Output of a DFT surrogate for known or invented materials (not calculations)

Calculations on the (110) surface of ZnZrAu2 (space group Fm-3m) with ML-r2SCAN yield a work function Φ of 4.31 eV. With ML-PBEsol, we obtain for the (120) surface of Sn4Y (space group I4) a work function Φ of 4.09 eV. With ML-r2SCAN, we obtain for the (01-11) surface of Cu4Al2Li3 (space group P-3m1) a work function Φ of 3.25 eV. With ML-r2SCAN, we obtain for the (110) surface of HfPt6In (space group Fm-3m) a work function Φ of 4.61 eV. With ML-r2SCAN, we obtain for the (0001) surface of Sn2PtNi (space group P-3m1) a work function Φ of 4.33 eV. With ML-r2SCAN, we obtain for the (100) surface of RhBaAs2 (space group P2_1/m) a work function Φ of 3.50 eV. Calculations on the (151) surface of AlZrSi (space group Cmcm) with ML-r2SCAN yield a work function Φ of 3.87 eV. Calculations on the (411) surface of Cu5GaZnNaSb3 (space group I4/mcm) with ML-r2SCAN yield a work function Φ of 4.22 eV. Calculations on the (221) surface of CuRh3 (space group Pm-3m) with ML-PBEsol yield a work function Φ of 5.00 eV. Calculations on the (011) surface of Sn2Ag3Mg (space group Cmcm) with ML-r2SCAN yield a work function Φ of 4.21 eV. With ML-r2SCAN, we obtain for the (21-34) surface of Ir11Ga2Nb6Ca2 (space group R-3) a work function Φ of 4.01 eV. Calculations on the (120) surface of U3W4Ta3Na4N16 (space group Amm2) with ML-PBEsol yield a work function Φ of 3.39 eV. With ML-r2SCAN, we obtain for the (001) surface of Ru3Pd2Zn6Sc4 (space group Immm) a work function Φ of 3.81 eV. Calculations on the (10-14) surface of ordered SrMg0.5Zn1.5 (space group P-3m1) with ML-r2SCAN yield a work function Φ of 2.83 eV. With ML-r2SCAN, we obtain for the (10-14) surface of In5Si2 (space group R-3m) a work function Φ of 4.05 eV. With ML-r2SCAN, we obtain for the (102) surface of AlNi6Hf (space group P4/mmm) a work function Φ of 4.40 eV. Calculations on the (011) surface of Mn5Fe3 (space group Cmmm) with ML-r2SCAN yield a work function Φ of 3.92 eV. With ML-r2SCAN+rVV10, we obtain for the (110) surface of HfZrIr6 (space group P4/mmm) a work function Φ of 4.53 eV. Calculations on the (221) surface of RuGa (space group Pm-3m) with ML-r2SCAN+rVV10 yield a work function Φ of 4.70 eV. Calculations on the (010) surface of Sc3AsSi2 (space group Cmcm) with ML-r2SCAN+rVV10 yield a work function Φ of 3.72 eV. Calculations on the (310) surface of IrCaP (space group I4_1md) with ML-r2SCAN yield a work function Φ of 3.82 eV. With ML-r2SCAN, we obtain for the (131) surface of Ni5Co4Si (space group Cmmm) a work function Φ of 4.94 eV. With ML-r2SCAN, we obtain for the (100) surface of GaHf3N (space group Pm-3m) a work function Φ of 3.62 eV. With ML-r2SCAN, we obtain for the (113) surface of In5PdY (space group P4/mmm) a work function Φ of 4.09 eV.